Estimated by a model fitted to DFT

## P63/mmc Pt2Si3(10-10) on I4/mcm Ba3TiS5(001)
ML-predicted r2SCAN+rVV10 results
remark: this method failed a lab check: work of separation
ideal work of separation: 1.06 J/m2

## HoRh(110)/Y₃Al₅O₁₂(110)
ML-predicted r2SCAN+rVV10 results
remark: this method failed a lab check: work of separation
ideal work of separation: 2.29 J/m2